# Values estimated by a neural network for real and hypothetical materials

[ML-r²SCAN+rVV10] Pm-3m PaIr3(111) on P-3m1 PtTe2(0001) (remark: this method failed a lab check): W_sep = 1.90 J/m^2
[ML-r²SCAN+rVV10] Fm-3m Cu(111) grown on P6_3/mmc K3As(0001) (remark: this method failed a lab check): W_sep = 0.74 J/m^2
[ML-r²SCAN+rVV10] P4/mbm Ta3B2(100) grown on P6_3/mmc MoS2(0001) (remark: this method failed a lab check): W_sep = 1.83 J/m^2
[ML-r²SCAN+rVV10] P4/mmm FePt(100) on P63/mmc MoTe2(0001) (remark: this method failed a lab check): W_sep = 1.35 J/m^2
[ML-r²SCAN+rVV10] P4/nmm LaOF(100) grown on Cc Ga2Se3(010) (remark: this method failed a lab check): W_sep = 1.10 J/m^2
[ML-r²SCAN+rVV10] Fm-3m MgO(100) on I4/m Ba2CaWO6(110) (remark: this method failed a lab check): W_sep = 1.25 J/m^2
[ML-r²SCAN+rVV10] Fddd TiSi2(010) grown on P-3m1 Ge2As2Te5(0001) (remark: this method failed a lab check): W_sep = 0.87 J/m^2
[ML-r²SCAN+rVV10] I4_1/amd Sn(101) grown on I4/mmm Sm2O2Te(101), coincidence cell 3 (remark: this method failed a lab check): W_sep = 0.73 J/m^2
[ML-r²SCAN+rVV10] Pnma BaSi2O5(100) on Fm-3m Au(111) (remark: this method failed a lab check): W_sep = 0.43 J/m^2
[ML-r²SCAN+rVV10] P6_3/mmc Hf(10-11) grown on P6/mmm ZrB2(10-11) (remark: this method failed a lab check): W_sep = 4.20 J/m^2
[ML-r²SCAN+rVV10] I4/mcm Pt3Ge(101) grown on Fm-3m Ag(111) (remark: this method failed a lab check): W_sep = 2.58 J/m^2
[ML-r²SCAN+rVV10] Cc Cu2SiSe3(010) on Pn-3m Cu2O(110) (remark: this method failed a lab check): W_sep = 1.09 J/m^2
[ML-r²SCAN+rVV10] Fm-3m TiN(100) grown on R3m CsGeI3(11-20) (remark: this method failed a lab check): W_sep = 0.46 J/m^2
[ML-r²SCAN+rVV10] F-43m YPtSb(110) grown on Fm-3m K2O(111) (remark: this method failed a lab check): W_sep = 0.83 J/m^2
[ML-r²SCAN+rVV10] Im-3m Ta(100) grown on R-3 MnTiO3(01-12) (remark: this method failed a lab check): W_sep = 2.53 J/m^2
[ML-r²SCAN+rVV10] Fm-3m KF(100) grown on F-43m CuCl(110), coincidence cell 2 (remark: this method failed a lab check): W_sep = 0.22 J/m^2
[ML-r²SCAN+rVV10] Pm-3m SrTiO3(100) grown on R-3m RbLaSe2(10-14), coincidence cell 2 (remark: this method failed a lab check): W_sep = 0.95 J/m^2
[ML-r²SCAN+rVV10] I4_1/amd In2S3(001) grown on P6_3/mmc Sc2O2S(0001) (remark: this method failed a lab check): W_sep = 0.55 J/m^2
[ML-r²SCAN+rVV10] I-42m Cu2ZnGeS4(110) grown on Fm-3m Au(110) (remark: this method failed a lab check): W_sep = 1.25 J/m^2
[ML-r²SCAN+rVV10] P6/mmm TiB2(10-12) grown on Fm-3m TaSi(100) (remark: this method failed a lab check): W_sep = 3.73 J/m^2
[ML-r²SCAN+rVV10] Pm-3m BaMoO3(100) grown on P4_2/mnm MoO2(100) (remark: this method failed a lab check): W_sep = 1.77 J/m^2
[ML-r²SCAN+rVV10] F-43m TiNiSn(100) grown on R-3m BaSiF6(11-20) (remark: this method failed a lab check): W_sep = 0.51 J/m^2
[ML-r²SCAN+rVV10] R-3c PrAlO3(11-20) grown on I4/mcm Ba3SiO5(112) (remark: this method failed a lab check): W_sep = 0.87 J/m^2
[ML-r²SCAN+rVV10] P6_3/mmc Zr(0001) grown on P6_3/mmc InSe(0001) (remark: this method failed a lab check): W_sep = 2.14 J/m^2